Estimates, from a fitted model

Columns: ML-estimated Vickers hardness [GPa]; ML-estimated formation enthalpy [eV/atom]; ML-estimated Debye characteristic temperature [kelvin]; ML-estimated bulk modulus [GPa]; ML-estimated heat conductivity [W m⁻¹ K⁻¹]
Sc(NO3)3 1.4, -0.94, 281, 16.1, 2.36
Sr0.3Ca0.7F2 1.8, -4.23, 450, 76, 4.05
Pt0.8Rh1.2 1.0, -0.02, 381, 273, 105
NiB2 19, -0.15, 743, 241, 49.6
HgScS 2.1, -1.27, 248, 72, 14.4
ZrTiWC3 27, -0.75, 674, 272, 18.1
MgSc2MoSe6 3.0, -1.35, 261, 57, 2.00
trinickel diarsenide 3.0, -0.31, 324, 141, 15.1
Ta0.25Nb0.75N0.927 21, -1.22, 556, 323, 46.0
LiSe 1.1, -1.04, 262, 27.5, 1.60
Eu3I2O6 4.7, -2.63, 252, 76, 2.48
Fe0.18SeAl0.82 3.1, -0.82, 280, 55, 1.76
NdCrB4 24, -0.62, 764, 202, 11.4
CaN 4.7, -0.83, 457, 65, 5.4
Cr2AlNi2 5.0, -0.19, 437, 165, 9.2
NbZr4C5 27, -1.01, 710, 231, 30.3
FeSiNiCr 6.8, -0.30, 455, 204, 7.2
Y5TaMn4O18 12, -3.05, 544, 189, 2.76
neodymium dodecaboride 34, -0.30, 995, 214, 73
Ni2WB4 16, -0.32, 630, 283, 34.9
ZnPt2O3 6.9, -0.88, 331, 218, 8.5
hexagonal La2RhIn2Ge [P6_3/mmc, no. 194] 3.8, -0.78, 225, 74, 5.8
AgYS2 1.8, -1.57, 244, 61, 1.17
cubic Ta0.55Nb0.45C [Fm-3m, no. 225] 16, -0.75, 658, 323, 51
orthorhombic La0.6Ho2.4NbO7 [C222_1, no. 20] 8, -3.64, 433, 135, 0.91
MoPd3 3.1, -0.08, 354, 213, 32.1
MnSi0.95Ge0.05 12, -0.34, 649, 165, 7.1
Na2CaO2 2.5, -2.23, 554, 72, 9.0
YCoC 8, -0.42, 411, 150, 9.1
Rh7Mo6 [R-3m] 6.4, -0.19, 417, 278, 24.5
lanthanum gallium garnet 10, -2.85, 452, 138, 4.62
V1.65Ge2.35 6.7, -0.23, 465, 136, 3.41